At the ML-HSE06+SOC level, the Al$_{0.4375}$Ga$_{0.5625}$As$_{0.625}$Sb$_{0.375}$–Al$_{0.8125}$Ga$_{0.1875}$P$_{0.25}$Sb$_{0.75}$ heterointerface, coherently strained to (001)-oriented In$_{0.875}$Al$_{0.125}$As (remark: this method failed a lab check) shows an electron barrier from Al$_{0.4375}$Ga$_{0.5625}$As$_{0.625}$Sb$_{0.375}$ into Al$_{0.8125}$Ga$_{0.1875}$P$_{0.25}$Sb$_{0.75}$ of 0.2 eV. According to ML-r2SCAN, CsNbSBr$_4$ [C2, monoclinic] has an ion-clamped dielectric constant (r²SCAN) of 3.9. According to ML-r2SCAN, Ca$_2$Ac$_2$MgTi$_3$O$_{12}$ (1-12) [P1, triclinic] has a specific surface energy of 1.3 J/m2. At the ML-r²SCAN+rVV10 level, 1L HfS$_2$ supported on CoSi$_2$(110) shows an unrelaxed work of separation W$_{sep}$ of 0.5 J/m2.